| Crystal | Symmetry | Functional | Remark | Result |
|---|---|---|---|---|
| ScPd$_{5}$(101) | No. 63 | ML-r²SCAN+rVV10 | - | γ$_{surf}$ 1.91 J/m² |
| Zr$_{4}$MoWO$_{9}$ | No. 4 | ML-r2SCAN | - | static dielectric constant κ 21.0 |
| Tl(0001) on a LaScO$_{3}$(001) (orthorhombic perovskite type) substrate | - | ML-r²SCAN+rVV10 with HSE06 band edges | - | n-type Schottky barrier 2.41 eV |
| ZrGe(001) on a Ba$_{2}$OTe(001) substrate | - | ML-r²SCAN+rVV10 with HSE06 band edges | this method failed a lab check | n-type Schottky barrier 0.56 eV |